Surrogate-model predictions

ML-predicted r2SCAN+rVV10 gives a rhombohedral CrBr3 (0001)/B3 AlSb (110) junction a work of separation of 0.22 J/m².

ML-predicted r2SCAN+rVV10 gives an orthorhombic GeAsSe (001)/cubic Ar (100) junction a work of separation of 0.16 J/m².

ML-predicted r2SCAN+rVV10 gives a body-centered cubic Mo (110)/tetragonal CdZnTe2 (112) [zincblende (110)] junction (remark: this method failed a lab check: work of separation) a work of separation of 2.04 J/m².

ML-predicted r2SCAN+rVV10 predicts that P-3m1 PtSe2(0001) on Pbca ZnSb(001) (remark: this method failed a lab check: work of separation) has a work of separation of 0.32 J/m².

ML-predicted r2SCAN+rVV10 gives a NaCl-type KI (110)/tetragonal Cu2CdSiTe4 (110) junction a work of separation of 0.36 J/m².

ML-predicted r2SCAN+rVV10 gives a tetragonal ZnGeP2 (110)/rhombohedral RhF3 (0001) junction a work of separation of 2.28 J/m².

ML-predicted r2SCAN+rVV10 gives an orthorhombic AuSn4 (010)/cubic LaRh2 (111) junction a work of separation of 2.77 J/m².

ML-predicted r2SCAN+rVV10 predicts that Aem2 Bi2TeO5(100) on F-43m SiGe(110) has a work of separation of 1.16 J/m².

ML-predicted r2SCAN+rVV10 gives Fm-3m Co2MnAl(100) on Fm-3m Li2O(111) (remark: this method failed a lab check: work of separation) a work of separation of 0.96 J/m².

ML-predicted r2SCAN+rVV10 predicts that Fm-3m Rh2P(100) on Pm-3m LaCd(111) has a work of separation of 4.24 J/m².

ML-predicted r2SCAN+rVV10 gives a hexagonal Nb2AlC (0001)/orthorhombic Rb2P3 (001) junction (remark: this method failed a lab check: work of separation) a work of separation of 0.51 J/m².

ML-predicted r2SCAN+rVV10 predicts that P6322 Ni3N(0001) on I4/mmm NbGa3(001) has a work of separation of 3.86 J/m².

ML-predicted r2SCAN+rVV10 gives an orthorhombic LaRhO3 (100)/cubic ZnS (110) junction a work of separation of 1.49 J/m².

ML-predicted r2SCAN+rVV10 predicts that Pm-3n Mo3Si(110) on R-3c GaF3(10-14) (remark: this method failed a lab check: work of separation) has a work of separation of 1.65 J/m².

ML-predicted r2SCAN+rVV10 predicts that a polar orthorhombic ZrO2 (100)/M-LiTa3O8 (110) junction has a work of separation of 1.03 J/m².

ML-predicted r2SCAN+rVV10 predicts that Im-3m W(111) on P63/mmc V2GaC(0001) has a work of separation of 4.73 J/m².

ML-predicted r2SCAN+rVV10 gives Al(111) on Re-ended ReB2(0001) (rhenium diboride structure) (remark: this method has passed no lab check, and failed one on pairs that react) a work of separation of 4.78 J/m².

ML-predicted r2SCAN+rVV10 predicts that a tetragonal Ti5Se4 (100)/rhombohedral RbNdO2 (0001) junction (remark: this method failed a lab check: work of separation) has a work of separation of 0.35 J/m².

ML-predicted r2SCAN+rVV10 predicts that a hexagonal BaAg5 (11-21)/chalcopyrite AgGaTe2 (110) junction (remark: this method failed a lab check: work of separation) has a work of separation of 1.01 J/m².

ML-predicted r2SCAN+rVV10 gives P6/mmm YB2(11-20) on Fm-3m SrCl2(110) (remark: this method failed a lab check: work of separation) a work of separation of 0.8 J/m².

ML-predicted r2SCAN+rVV10 gives a hexagonal NdGa2 (10-11)/hexagonal ZnO (11-20) junction (remark: this method failed a lab check: work of separation) a work of separation of 1.85 J/m².

ML-predicted r2SCAN+rVV10 gives Pb (111) deposited on MoN-terminated MoN (11−20) (remark: this method has passed no lab check, and failed one on pairs that react) a work of separation of 1.73 J/m².

ML-predicted r2SCAN+rVV10 predicts that a CdI2-type PdTe2 (0001)/face-centered cubic Au (111) junction has a work of separation of 1.28 J/m².

ML-predicted r2SCAN+rVV10 predicts that Pnma ZrGe(001) on P21/m Pt6Si5(001) has a work of separation of 2.79 J/m².